# Properties predicted by machine learning for real and hypothetical materials (not calculations)

[ML-r2SCAN+U] Cr3O2(BO3) (Pbam) (remark: without LO-TO splitting): highest optical phonon frequency at Γ = 1280 cm^-1
[ML-r2SCAN+U] perovskite RbUO3 (remark: without LO-TO splitting): highest optical phonon frequency at Γ = 392 cm^-1
[ML-r²SCAN] Pr3DyO6 (R-3, #148) (remark: without LO-TO splitting): highest optical phonon frequency at Γ = 576 cm^-1
[ML-r²SCAN] PdTiTcSe6 (P-31c, #163) (remark: without LO-TO splitting): highest optical phonon frequency at Γ = 279 cm^-1
[ML-r²SCAN] Tl2ZrTeO6 (R3, #146) (remark: without LO-TO splitting): highest optical phonon frequency at Γ = 722 cm^-1
[ML-r²SCAN] Th6Zr6Ge3As5 (P2_1/m, #11) (remark: without LO-TO splitting): highest optical phonon frequency at Γ = 246 cm^-1
[ML-r²SCAN] AgMgF4 (P2_1/c, #14) (remark: without LO-TO splitting): highest optical phonon frequency at Γ = 516 cm^-1
[ML-r2SCAN+U] Na2Ni(H2V2O7)2·2H2O (P-1, #2) (remark: without LO-TO splitting): highest optical phonon frequency at Γ = 3509 cm^-1
[ML-r²SCAN] lutetium phosphate (I4_1/a, #88) (remark: without LO-TO splitting): highest optical phonon frequency at Γ = 1029 cm^-1
[ML-HSE06+D3] MgSbSe2I (P2_1/m, #11) (remark: without LO-TO splitting): highest optical phonon frequency at Γ = 300 cm^-1
[ML-r2SCAN+rVV10] LaSi3As5 (P2_1, #4) (remark: without LO-TO splitting): highest optical phonon frequency at Γ = 451 cm^-1
[ML-r2SCAN+U] Li6Mn3CrGe2O12 (P1, #1) (remark: without LO-TO splitting): highest optical phonon frequency at Γ = 733 cm^-1
[ML-r2SCAN+rVV10] RbBiPbI3Br3 (Pnma) (remark: without LO-TO splitting): highest optical phonon frequency at Γ = 159 cm^-1
[ML-r²SCAN] strontium chlorate (Fdd2, #43) (remark: without LO-TO splitting): highest optical phonon frequency at Γ = 1046 cm^-1
[ML-r2SCAN+U] Mn3Al6Ni5W2O27 (P-1, #2) (remark: without LO-TO splitting): highest optical phonon frequency at Γ = 837 cm^-1
[ML-r²SCAN] Ge5Si (Pbam, #55) (remark: without LO-TO splitting): highest optical phonon frequency at Γ = 405 cm^-1
[ML-r²SCAN] lithium hexafluorogermanate (P4_2/mnm, #136) (remark: without LO-TO splitting): highest optical phonon frequency at Γ = 669 cm^-1
[ML-r²SCAN] CaNbF6 (C2/m, #12) (remark: without LO-TO splitting): highest optical phonon frequency at Γ = 631 cm^-1
[ML-r²SCAN] GdZr4Sc9Al20Fe3 (C2/m, #12) (remark: without LO-TO splitting): highest optical phonon frequency at Γ = 391 cm^-1
[ML-r2SCAN+rVV10] Zn5Po4B2S3 (Pmn2_1, #31) (remark: without LO-TO splitting): highest optical phonon frequency at Γ = 723 cm^-1
[ML-r²SCAN] KCuRuF6 (C2, #5) (remark: without LO-TO splitting): highest optical phonon frequency at Γ = 545 cm^-1
[ML-r2SCAN+rVV10] NaAgO (I4/mmm) (remark: without LO-TO splitting): highest optical phonon frequency at Γ = 522 cm^-1
[ML-r2SCAN+U] Ba9Pa6Mn5Cr3O37 (P-3m1, #164) (remark: without LO-TO splitting): highest optical phonon frequency at Γ = 783 cm^-1
[ML-r2SCAN+rVV10] ZrTi2Pb6S12 (Pmc2_1, #26) (remark: without LO-TO splitting): highest optical phonon frequency at Γ = 399 cm^-1